Surrogate-model predictions

Compound; Symmetry; Case; Functional; Remark; Result
C; No. 227; interstitial beryllium next to substitutional oxygen; ML-HSE06; shallow levels aren't counted; transition level above valence band (0/-1) 3.63 eV
Si; -; interstitial carbon next to substitutional palladium; ML-predicted HSE06; -; binding energy (positive if they attract) (between neutral defects) 1.6 eV
β-Ga2O3; No. 12; interstitial carbon next to a zinc-for-gallium substitution; ML-estimated HSE06; shallow levels aren't counted; transition level above valence band (0/-1) 3.83 eV
beta-N4Si3; No. 176; interstitial hydrogen next to interstitial carbon; surrogate HSE06; -; binding energy (positive if they attract) (between neutral defects) 3.2 eV
ferroelectric orthorhombic HfO2; -; interstitial potassium next to interstitial hydrogen; estimated HSE06; shallow levels aren't counted; transition level above valence band (+2/0) 3.79 eV
BN; F-43m; Li on B's site next to interstitial Cr; surrogate HSE06; -; binding energy (positive if they attract) (Li_B(-1) + Cr_i(+2) → Li_B–Cr_i(+1)) 3.4 eV
alpha-Al2O3; No. 167; niobium-for-aluminum substitution next to a beryllium-for-aluminum substitution; ML-estimated HSE06; shallow levels aren't counted; transition level below conduction band (+1/0) 3.82 eV
monoclinic ZrO2; P21/c; interstitial Cr next to interstitial Ni; estimated HSE06; shallow levels aren't counted; transition level above valence band (-1/-2) 5 eV
4H-CSi; -; nitrogen-for-carbon substitution next to a silver-for-silicon substitution; ML-predicted HSE06; shallow levels aren't counted; transition level above valence band (0/-1) 1.14 eV
AlN (aluminum nitride); -; scandium-for-aluminum substitution next to a potassium-for-aluminum substitution; ML-estimated HSE06; -; binding energy (positive if they attract) (K_Al(-1) + Sc_Al(0) → K_Al–Sc_Al(-1)) 0.13 eV
cassiterite (O2Sn); -; interstitial nitrogen next to a titanium-for-tin substitution; ML-predicted HSE06; -; binding energy (positive if they attract) (Ti_Sn(0) + N_i(-1) → Ti_Sn–N_i(-1)) 0.58 eV
bixbyite In2O3; Ia-3; Ga on In's site next to Li on In's site; ML-predicted HSE06; shallow levels aren't counted; transition level above valence band (-1/-2) 1.43 eV